Estimated by a model fitted to DFT

With ML-r2SCAN+rVV10, we obtain for a film of Cu6Sn5(110) [C2/c] on ScPt3(100) [Pm-3m] a work of separation of 3.4 J/m^2.

Calculations on Pnma Ru2Si(001) on P-62m TaN(10-10) with ML-r2SCAN+rVV10 yield a work of separation of 4.4 J/m^2.

Calculations on P-31m Ta2N(11-2-1) on P-3m1 CaMg2Sb2(10-11) with ML-r2SCAN+rVV10 (remark: this method failed a lab check: work of separation) yield a work of separation of 1.4 J/m^2.

With ML-r2SCAN+rVV10, we obtain for a film of BaAg2(011) [Imma] on Zr(10-11) [P63/mmc] a work of separation of 1.9 J/m^2.